Formula, Method, Free energy of segregation to grain boundaries [eV]
Te in Al at 500 K, ML-r2SCAN meta-GGA, -1.09